Surrogate-model predictions for known or invented materials (not calculations)

Fm-3m LiH(100) on Pm-3m SrMnO3(100) by ML-r2SCAN+rVV10 with HSE06 band edges → valence offset (film less substrate) 0.6 eV
hexagonal Zr3In9SnC5 (P6_3/mmc, No. 194) by ML-HSE06 → predicted band gap 0.0 eV
Ba3Y4O9 (C2/c) by ML-r2SCAN → hole mass 4 m_e
Zr0.9Sr0.1O1.9/gallium nitride by ML-r2SCAN with hybrid band edges (remark: a learned potential made the glass; this method failed a lab check) → electron barrier 1.5 eV
F-43m BN(110) on P4/nmm PbClF(001) by ML-r2SCAN+rVV10 (remark: this method failed a lab check) → work of separation 0.3 J/m²
niobium arsenide (001) deposited on zinc fluoride (100), coincidence cell 2 by ML-r2SCAN+rVV10 with HSE06 band edges (remark: this method failed a lab check) → electron barrier 1.3 eV
monoclinic C12H11N3 (P2_1, No. 4) by ML-r2SCAN+rVV10 → mean electron effective mass 6 electron masses
orthorhombic HgSb (Pbca, No. 61), (010) surface, from the bulk band edges by ML-r2SCAN → ionization potential 4.5 eV
tetragonal Sr2AcAlO5 (I4/mcm, No. 140) by ML-r2SCAN (remark: without LO-TO splitting) → highest zone-center phonon frequency 789 cm⁻¹
cerium(001) in contact with lanthanum scandate (010) by ML-r2SCAN+rVV10 (remark: this method failed a lab check) → work of separation 2.1 J/m²
cubic SrLa12Ni6 (Im-3, No. 204) by ML-r2SCAN → formation energy -0.1 eV per atom
orthorhombic B3PS3 (C222_1, No. 20), (100) surface by ML-r2SCAN → ionization potential 5.7 eV
tetragonal Rb36Na3Ni6S10O5 (I-4, No. 82) by ML-r2SCAN+rVV10 → predicted band gap 0.0 eV
orthorhombic CsNbAlP2N (Pmmn, No. 59) by ML-HSE06 → predicted band gap 0.1 eV
Na2BaPb (Cmcm), (110) surface by ML-r2SCAN+rVV10 → surface energy 0.5 J/m²
lanthanum antimonide (100) covered by rhodium silicide (100) by ML-r2SCAN+rVV10 (remark: this method failed a lab check) → work of separation 1.6 J/m²